ML estimates (not calculations).

Calculations on a neutral Zn vacancy in SrZnGa (P-6m2) (Zn-rich) with ML-r²SCAN yield an energy of formation of 1.07 eV.
With ML-r²SCAN, we obtain for the (101) facet of lithium nickel protactinium selenide LiNiPaSe3 (P2_1/m) an ionisation energy of 4.43 eV.
With ML-r²SCAN, we obtain for intermetallic LiTiAl2 (I4/mmm) a plasma energy ħω_p of 3.49 eV.
With ML-r2SCAN with hybrid band edges, we obtain for the Ge0.7Ta0.3O2.15/GaN heterojunction (remark: a learned potential made the glass; this method failed a lab check) a ΔEc (Ge0.7Ta0.3O2.15 relative to GaN) of 1.40 eV.
Calculations on the interface of In0.5625Al0.1875Ga0.25As with ZnCdSe (Zn fraction 0.5625) (substrate: GaP(001)) with ML-HSE06 with spin–orbit coupling (remark: this method failed a lab check) yield a ΔEc (Zn0.5625Cd0.4375Se relative to In0.5625Al0.1875Ga0.25As) of 0.00 eV.
Calculations on amorphous Ge22Se60Te18 with ML-r2SCAN+rVV10 (remark: a learned potential made the glass) yield a modulus of elasticity in tension of 14.7 GPa.
With ML-HSE, we obtain for CaGeSeF (P4/nmm) an estimated band-gap energy of 0.00 eV.
Calculations on the (02-21) facet of iron aluminum germanide Fe6AlGe (R-3m) with ML-r²SCAN yield a surface energy per unit area of 2.07 J/m2.
With ML-r2SCAN with HSE06 band edges, we obtain for a Fe_Mg center in MgCdSi2P4 (I-4) (remark: further charges may be stable) an ε(+/0) − Ev of 0.45 eV.
With ML-r2SCAN+U and HSE06, we obtain for the lithium chromium vanadium oxide Li2CrVO7 (Cm) a static dielectric constant κ of 7.8.
With ML-r2SCAN+rVV10, we obtain for Sr8TeAs4Se (Fd-3m) an electron effective mass m* of 0.31 mₑ.
With ML-r2SCAN and HSE06, we obtain for Sr3LaTcAsO9 (Cc) a clamped-ion dielectric permittivity ε(∞) of 4.15.